Values estimated by a neural network (not first-principles results)

1. Ba0.5Sr0.5ZrO3/SrZrO3 on KTaO3(001): an ML model of a dielectric-dependent hybrid with spin–orbit coupling (remark: this method failed a lab check) hole barrier from the first layer into the second 0.06 eV
2. Cs₂AgLaBr₆ (cesium silver lanthanum bromide) (space group Fm-3m, #225): ML-r2SCAN+rVV10 hole mass 0.96 m_e
3. HgTe/Mg₀.₃₁₂₅Zn₀.₆₈₇₅O interface on a (0001) ZnO substrate: ML-HSE06 with spin–orbit coupling (remark: this method failed a lab check) hole barrier from the first layer into the second 1.90 eV
4. NaAcRuH₆ (sodium actinium ruthenium hydride) (space group P3m1, #156): ML-DFT (r2SCAN) shear modulus 32.8 GPa
5. Sn₂Te₂SeS (space group Pc, #7): ML-rev-vdW-DF2 energy of formation -0.19 eV/atom
6. Ni-Pd-Zn compound NiPd₁₄Zn (space group Amm2, #38): ML-DFT (r2SCAN) shear modulus 50 GPa
7. amorphous Si80B12Zr8 oxide: ML-r2SCAN with HSE06's shift (remark: a learned potential made the glass; this method failed a lab check) predicted Tauc gap 6.36 eV
8. FeBi₇V₂₄O₇₂ (iron bismuth vanadium oxide) (space group C2, #5): ML-hybrid DFT (HSE06) predicted band gap 3.46 eV
9. amorphous As24Si43Se33: ML-r2SCAN+rVV10 (remark: a learned potential made the glass) density 3.55 g/cm³
10. Ba2MgBi6 (space group P-3m1), (10-10) surface: ML-DFT (r2SCAN) work function 3.27 eV
11. amorphous Al0.8Ta0.2O1.03N0.44 on GaN: ML-r2SCAN with hybrid band edges (remark: a learned potential made the glass; this method failed a lab check) electron barrier 1.67 eV
12. La-doped Mo at 550 K: ML-DFT (r2SCAN) free energy of segregation to grain boundaries -2.16 eV
13. Na₂Cd₃S₆ (sodium cadmium sulfide) (space group P-4m2, #115): ML-r2SCAN+rVV10 hole mass 1.40 m_e
14. interface between Zr₂Rh and AlN(0001): ML-r2SCAN with HSE06 band edges (remark: this method failed a lab check) electron barrier 2.92 eV
15. Y₆TiF₂₂ (yttrium titanium fluoride) (space group P-1, #2), at 300 kelvin: ML-DFT (r2SCAN) isotopically pure lattice thermal conductivity 1.71 W/(m K)
16. SrLaZn4 (space group Imm2), (100) surface: ML-DFT (r2SCAN) work function 3.26 eV
17. Zn₃AsIBr₂ (space group Pm, #6): ML-r2SCAN+rVV10 hole mass 0.39 m_e
18. KNaMg₂Sb₂ (potassium sodium magnesium antimonide) (space group C222, #21), (0 1 1) facet: ML-r2SCAN+rVV10 ionization energy 3.74 eV
19. cadmium thioaluminate (space group Imma, #74): ML-r2SCAN, quasi-harmonic to first order mean linear thermal expansion at 300 K by r2SCAN 6.4 10⁻⁶/K
20. GaAs/GaP₀.₆₈₇₅Sb₀.₃₁₂₅ interface on a (001) Si₀.₇₅Ge₀.₂₅ substrate: ML-HSE06 with spin–orbit coupling (remark: this method failed a lab check) electron barrier from the first layer into the second 0.13 eV
21. La₅O₆ (lanthanum oxide) (space group C2/m, #12): ML-r2SCAN+rVV10 predicted band gap 0.00 eV
22. Lu₂ZrO₅ (lutetium zirconium oxide) (space group P2₁/c, #14): ML-DFT (r2SCAN) bulk modulus 161 GPa
23. Gd3NaF10 (space group Fm-3m), (111) surface: an ML model of the study of adsorption in HSE06+D4 (starting from r2SCAN's structures) adsorption energy of CO by HSE06+D4 -0.34 eV
24. FeGa2O4 (space group I41/amd): ML-r2SCAN+U predicted band gap 1.28 eV
25. In0.3125Ga0.6875As0.6875P0.3125/CdSe on GaAs(110): ML-HSE06 with spin–orbit coupling (remark: this method failed a lab check) electron barrier from the first layer into the second -0.46 eV
26. a-La₀.₅Ca₀.₅O₁.₅N₀.₁₇ on 4H-SiC: ML-r2SCAN with hybrid band edges (remark: a learned potential made the glass; this method failed a lab check) electron barrier -0.27 eV
27. Cu₂SiNi₂Pd₄Au₆ (space group I4/mmm, #139): ML-DFT (r2SCAN) predicted band gap 0.00 eV
28. Be₂GeN₂ (space group Cmc2₁, #36): ML-DFT (r2SCAN) energy of formation -0.80 eV/atom
29. Sr3Li2CaAg2O8 (space group P1): ML-DFT (r2SCAN) (remark: without LO-TO splitting) top optical phonon 620 cm-1
30. MgNi12Sn3 (space group P4/mmm): ML-DFT (r2SCAN) shear modulus 83 GPa
31. (1 1 0) rhodium diselenide surface (space group P4₂/mnm, #136): ML-RPBE adsorption energy of COOH by RPBE -0.17 eV
32. a-Sb₁₆As₁₈S₃₇Te₂₉: ML-hybrid DFT (HSE06) (remark: a learned potential made the glass) predicted gap without tail states 1.69 eV